| compound | functional | remark | E-modulus [GPa] |
|---|---|---|---|
| a-Co66Zr20Ti8Sc6 | ML-r²SCAN | a learned potential made the glass; the modulus is about 15% above a fully relaxed glass's | 116 |
| non-crystalline Al2O3–Sc2O3–Ta2O5–ZrO2 (48.7 mol% Al2O3, 15 mol% Sc2O3, 13.3 mol% Ta2O5, 23 mol% ZrO2) | ML-r2SCAN+rVV10 | a learned potential made the glass | 139 |
| non-crystalline Y0.37Hf0.31Al0.32O0.97N0.46 | ML-r2SCAN+rVV10 | a learned potential made the glass | 135 |
| amorphous B51Mg23Al22Si4 oxynitride with 5% N | ML-r2SCAN+rVV10 | a learned potential made the glass | 77 |
| amorphous P56Y24Si20 oxide | ML-r2SCAN+rVV10 | a learned potential made the glass | 61 |
| non-crystalline HfO2–Y2O3–Nb2O5 (65.8 mol% HfO2, 30.2 mol% Y2O3, 4 mol% Nb2O5) | ML-r2SCAN+rVV10 | a learned potential made the glass | 129 |
| non-crystalline Sb44Ge44Hf12 | ML-r2SCAN+rVV10 | a learned potential made the glass | 54 |
| amorphous Ca63Sc22Hf15 | ML-r²SCAN | a learned potential made the glass; the modulus is about 15% above a fully relaxed glass's | 22.5 |
| amorphous Ti58Bi30W12 oxide | ML-r2SCAN+rVV10 | a learned potential made the glass | 81 |
| a-Ni66Cu18Ca10P6 | ML-r²SCAN | a learned potential made the glass; the modulus is about 15% above a fully relaxed glass's | 92 |
| non-crystalline SiO2–BaO–B2O3 (47.5 mol% SiO2, 42 mol% BaO, 10.5 mol% B2O3) | ML-r2SCAN+rVV10 | a learned potential made the glass | 47.6 |
| non-crystalline In2O3–Bi2O3–ZnO (67.3 mol% In2O3, 25 mol% Bi2O3, 7.7 mol% ZnO) | ML-r2SCAN+rVV10 | a learned potential made the glass | 79 |
| amorphous Al46La44Zr10 oxide | ML-r2SCAN+rVV10 | a learned potential made the glass | 99 |
| non-crystalline C68H18Zr14 (2.226 g/cc) | ML-r2SCAN+rVV10 | a learned potential made the glass | 195 |
| non-crystalline ZrO2-SiO2-SrO (molar ratio 89:9:2) | ML-r2SCAN+rVV10 | a learned potential made the glass | 131 |
| non-crystalline HfO2–ZrO2–Al2O3–Nb2O5 (68.4 mol% HfO2, 24.6 mol% ZrO2, 4.3 mol% Al2O3, 2.7 mol% Nb2O5) | ML-r2SCAN+rVV10 | a learned potential made the glass | 145 |
| amorphous Ge66S34 | ML-r2SCAN+rVV10 | a learned potential made the glass | 56 |
| amorphous Si85Fe15 at 2.238 g/cm³ | ML-r2SCAN+rVV10 | a learned potential made the glass | 122 |
| amorphous Si66Al34 oxynitride with 71% N | ML-r2SCAN+rVV10 | a learned potential made the glass | 210 |
| amorphous Hf55Mo21Ba14Ta10 oxide | ML-r2SCAN+rVV10 | a learned potential made the glass | 90 |
| non-crystalline CaO–SiO2–Al2O3 (63.5 mol% CaO, 30.7 mol% SiO2, 5.8 mol% Al2O3) | ML-r2SCAN+rVV10 | a learned potential made the glass | 77 |
| a-Co41B39W20 | ML-r²SCAN | a learned potential made the glass; the modulus is about 15% above a fully relaxed glass's | 249 |
| non-crystalline Nb2O5–Ta2O5–WO3 (60.9 mol% Nb2O5, 13 mol% Ta2O5, 26.1 mol% WO3) | ML-r2SCAN+rVV10 | a learned potential made the glass | 57 |
| a-Co51Fe33Mg16 | ML-r²SCAN | a learned potential made the glass; the modulus is about 15% above a fully relaxed glass's | 126 |